These calculated values have been blurred a little, so none is exact

- bulk 2H-MoS2, hafnium interstitial migration, charge state 0: approximate hybrid DFT (HSE06) (remark: In r2SCAN a form with the displaced host atom further from the guest, or the host further rearranged, lies up to 0.3 eV below the lowest compact form; If the spin changes on the way, to 2 unpaired electrons, the barrier in r2SCAN could be as low as 1.14 eV) migration barrier (within the (0 0 1) plane) 1.52 eV
- 4H-SiC [P63mc, hexagonal], substitutional vanadium on the silicon site complexed with substitutional gallium on the silicon site: approximate hybrid DFT (HSE06) transition level above valence band (-1/-2) 2.68 eV
- AlAs [F-43m], Ar migration by the interstitial mechanism, zinc-blende, charge 0: approximate hybrid DFT (HSE06) migration barrier (in all three dimensions) 1.3 eV
- α-quartz SiO2 [P3221, trigonal], copper-nitrogen pair (Cu_{i}–N_{O}): approximate hybrid DFT (HSE06) transition level below conduction band (+1/0) 5.12 eV
- zircon-type ZrSiO4, hydrogen-vacancy pair (H_{i}–V_{Si}): approximate hybrid DFT (HSE06) (remark: the host may rearrange around v_Si–H_i(+1); the host may rearrange around v_Si–H_i(0)) transition level above valence band (+1/0) 1.88 eV
- corundum (Al2O3), silicon-carbon pair (Si_{Al}–C_{Al}): approximate hybrid DFT (HSE06) (remark: C_Al–Si_Al(-2) has rearranged away from the named sites; the host may rearrange around C_Al–Si_Al(-2); the host may rearrange around C_Al(-3)) binding energy (positive if they attract) (C_Al(-3) + Si_Al(+1) → C_Al–Si_Al(-2)) 2.17 eV
- monoclinic HfO2 [P21/c, monoclinic], yttrium-nitrogen pair (Y_{Hf}–N_{O}): approximate hybrid DFT (HSE06) (remark: the host may rearrange around N_O–Y_Hf(+2); the host may rearrange around N_O–Y_Hf(+1)) transition level below conduction band (+2/+1) 3.49 eV
- Si, hydrogen-nitrogen pair (H_{i}–N_{Si}): approximate hybrid DFT (HSE06) binding energy (positive if they attract) (Fermi level at the valence band's top) 1.1 eV
- tetragonal TiSrO3, chlorine interstitial migration, charge state -1: approximate hybrid DFT (HSE06) migration barrier (in all three dimensions) 1.56 eV
- monoclinic ZrO2, fluorine-calcium pair (F_{O}–Ca_{Zr}): approximate hybrid DFT (HSE06) (remark: the host may rearrange around Ca_Zr–F_O(+1); the host may rearrange around Ca_Zr(0)) binding energy (positive if they attract) (Ca_Zr(0) + F_O(+1) → Ca_Zr–F_O(+1)) 0.48 eV
- GaN, carbon-boron pair (C_{N}–B_{Ga}): approximate hybrid DFT (HSE06) binding energy (positive if they attract) (between neutral defects) 0.81 eV
- Cu2O [Pn-3m], Mg on Cu's site next to N on O's site: approximate hybrid DFT (HSE06) (remark: Mg_Cu–N_O(0) has rearranged away from the named sites) binding energy (positive if they attract) (between neutral defects) 1.75 eV
- ordered Hf0.5Zr0.5O2 [Pc, monoclinic], yttrium-tungsten pair (Y_{Hf}–W_{Hf}), an ordered alloy: approximate hybrid DFT (HSE06) transition level above valence band (0/-1) 3.67 eV
- cubic BAs [F-43m, cubic], hydrogen-vacancy pair (H_{i}–V_{B}): approximate hybrid DFT (HSE06) binding energy (positive if they attract) (v_B(-1) + H_i(-1) → v_B–H_i(-2)) 2.98 eV
- Ge, hydrogen interstitial migration, charge state +1: approximate DFT (r2SCAN) migration barrier (in all three dimensions) 0.59 eV
- cubic diamond (C), carbon-silicon pair (C_{i}–Si_{C}): approximate hybrid DFT (HSE06) binding energy (positive if they attract) (between neutral defects) 0.72 eV